formula; theory; remark; result
amorphous (GeO₂)₀.₅₇(MgO)₀.₃₄(TiO₂)₀.₀₉; ML-DFT-HSE06; a learned potential made the glass; estimated electronic gap counting tail states 4.55 eV
amorphous (TeO₂)₀.₇₂₆(Al₂O₃)₀.₁₃₄(La₂O₃)₀.₀₇₆(Y₂O₃)₀.₀₆₄; ML-DFT-HSE06; a learned potential made the glass; estimated electronic gap counting tail states 3.89 eV
amorphous (P₂O₅)₀.₆₆₇(MgO)₀.₃₃₃; ML-DFT-HSE06; a learned potential made the glass; estimated electronic gap counting tail states 5.74 eV
amorphous Ge₀.₆₅Sc₀.₃₅O₁.₁₅₃N₀.₄₄₈; ML-DFT-r2SCAN; a learned potential made the glass; estimated electronic gap counting tail states 2.95 eV
amorphous Sb50Se37Te13; ML-DFT-HSE06; a learned potential made the glass; estimated band gap excluding tail states 1.44 eV
amorphous Si75Sm21Ti4 oxide; ML-DFT-r2SCAN; a learned potential made the glass; estimated electronic gap counting tail states 3.76 eV
amorphous Sb69Mg16Al15 oxynitride with 38% N; ML-DFT-HSE06; a learned potential made the glass; estimated electronic gap counting tail states 2.68 eV
amorphous Al49Si27Sr24 oxide; ML-DFT-HSE06; a learned potential made the glass; estimated electronic gap counting tail states 5.28 eV
amorphous Sb oxynitride with 28% N; ML-DFT-HSE06; a learned potential made the glass; estimated electronic gap counting tail states 2.58 eV
amorphous As₆₈Te₂₆Se₆ (at.%); ML-DFT-HSE06; a learned potential made the glass; estimated band gap excluding tail states 1.50 eV
amorphous Ga₈Si₈Se₂₈S₅₆ (at.%); ML-r2SCAN+D3; a learned potential made the glass; estimated band gap excluding tail states 1.75 eV
amorphous (SiO₂)₀.₅₄₉(SrO)₀.₄₁₅(Y₂O₃)₀.₀₃₆; ML-DFT-r2SCAN; a learned potential made the glass; estimated electronic gap counting tail states 4.36 eV
amorphous Ge₁₂As₃₀Se₅₀S₈ (at.%); ML-r2SCAN+D3; a learned potential made the glass; estimated band gap excluding tail states 1.77 eV
amorphous Ge₁₄As₃₃Te₅₃ (at.%); ML-r2SCAN+D3; a learned potential made the glass; estimated band gap excluding tail states 1.03 eV
amorphous La₀.₅₈Al₀.₄₂O₀.₇₅N₀.₅; ML-DFT-HSE06; a learned potential made the glass; estimated electronic gap counting tail states 3.32 eV
amorphous Ge₀.₅₉Ta₀.₂₃Al₀.₁₈O₁.₆₅₄N₀.₂₄₇; ML-DFT-HSE06; a learned potential made the glass; estimated electronic gap counting tail states 3.99 eV
Ga₇₁As₂₉ glass (at.%); ML-r2SCAN+D3; a learned potential made the glass; estimated band gap excluding tail states 1.65 eV
amorphous (SiO₂)₀.₈(SrO)₀.₂; ML-DFT-HSE06; a learned potential made the glass; estimated electronic gap counting tail states 5.43 eV
amorphous Ge34Ga12Se54; ML-DFT-HSE06; a learned potential made the glass; estimated band gap excluding tail states 2.06 eV
amorphous SiO2–Na2O–Y2O3 (83.7 mol% SiO2, 9.3 mol% Na2O, 7 mol% Y2O3); ML-DFT-r2SCAN; a learned potential made the glass; estimated electronic gap counting tail states 4.57 eV
amorphous As78Al22 oxynitride with 24% N; ML-DFT-HSE06; a learned potential made the glass; estimated electronic gap counting tail states 3.58 eV
amorphous As63Se37; ML-r2SCAN+D3; a learned potential made the glass; estimated band gap excluding tail states 1.49 eV
amorphous S46La37Sr17 oxide; ML-DFT-HSE06; a learned potential made the glass; estimated electronic gap counting tail states 5.45 eV
amorphous Ge₁₅Si₈₅ (at.%); ML-DFT-HSE06; a learned potential made the glass; estimated band gap excluding tail states 2.02 eV
amorphous As₂₁Se₂₄S₅₅ (at.%); ML-DFT-HSE06; a learned potential made the glass; estimated band gap excluding tail states 2.60 eV
amorphous Ga₂₃Se₇₇ (at.%); ML-DFT-HSE06; a learned potential made the glass; estimated band gap excluding tail states 1.86 eV
amorphous Sb50Al15Te35; ML-DFT-HSE06; a learned potential made the glass; estimated band gap excluding tail states 1.36 eV
amorphous Ge₂₈Si₈As₁₃Se₅₁ (at.%); ML-r2SCAN+D3; a learned potential made the glass; estimated band gap excluding tail states 1.59 eV
amorphous Sb77Sc13Al10 oxide; ML-DFT-HSE06; a learned potential made the glass; estimated electronic gap counting tail states 3.69 eV
amorphous Si₃₅As₁₀Sb₅₅ (at.%); ML-DFT-HSE06; a learned potential made the glass; estimated band gap excluding tail states 1.41 eV
amorphous Al41Si38La21 oxynitride with 21% N; ML-DFT-HSE06; a learned potential made the glass; estimated electronic gap counting tail states 4.40 eV
amorphous Y45Si20Al18Ta17 oxide; ML-DFT-HSE06; a learned potential made the glass; estimated electronic gap counting tail states 5.26 eV